Calculated results with some random noise added

{"formula": "4H-SiC", "case": "complex of C on the Si site and a C interstitial", "xc": "approximate HSE06", "+2/+1 ionization level above the VBM [eV]": 0.64}